Y3AlO6 (yttrium aluminum oxide) in Cmc2_1, orthorhombic, magnesium-for-yttrium substitution, in the growth that favours it most | ML-r2SCAN with HSE06 band edges (remark: further charges may be stable) | formation energy with the Fermi level at midgap 0.20 eV
KNa2DyIn2I12 in P-1, triclinic | ML-HSE06 | electronic part of the relative permittivity (εel) 3.69